Wherever a method is named below, the value is a machine-learned estimate of what it would give, not a calculation or measurement. Some random noise has been added.

We report the ML-r2SCAN meta-GGA segregation energy per atom (most stable interface position minus a position inside the semiconductor) for tellurium occupying one Si site at the interface of Si(111) with an overlayer of ErS (remark: an idealized interface) as -2.6 eV.
This section concerns the amorphous Sc₀.₈Y₀.₂O₁.₅/Si(100) heterointerface hosting substitutional nitrogen (remark: an idealized interface; a learned potential made the glass), whose segregation energy (best interface site versus semiconductor bulk, negative values favour pile-up) in ML-r2SCAN meta-GGA is -1.24 eV.
This section concerns substitutional carbon at the interface that SiGe(110) forms with RuO₂ (remark: an idealized interface), whose segregation energy (dopant energy at the best interface site minus that inside the semiconductor) in ML-r2SCAN meta-GGA is about -1.09 eV.
For reference, the ML-r2SCAN meta-GGA energy of segregation (dopant at the optimal interface site minus dopant in the semiconductor) for the amorphous Nb₂O₅/Si(100) interface with a substitutional germanium atom (remark: an idealized interface; a learned potential made the glass) is about -0.01 eV.
Evaluating the interface segregation energy (lowest-energy interface site minus semiconductor bulk site) for a single gallium atom replacing Ge at an interface site in the amorphous Lu₀.₈Nb₀.₂O₁.₇/Ge(100) stack (remark: an idealized interface; a learned potential made the glass) with ML-r2SCAN meta-GGA gives about -0.3 eV.
The ML-r2SCAN meta-GGA data give the segregation energy (negative when the best interface site is more stable than a site inside the semiconductor) for oxygen at an interstitial site at the Si(100) face beneath a layer of amorphous Al₂Ti₂O₇ (remark: an idealized interface; a learned potential made the glass) as -0.9 eV.
Based on ML-r2SCAN meta-GGA, the best-site segregation energy for an interface between amorphous HfO₂ and Si(100) containing bismuth occupying one Si site (remark: an idealized interface; a learned potential made the glass) is estimated at about -0.3 eV.
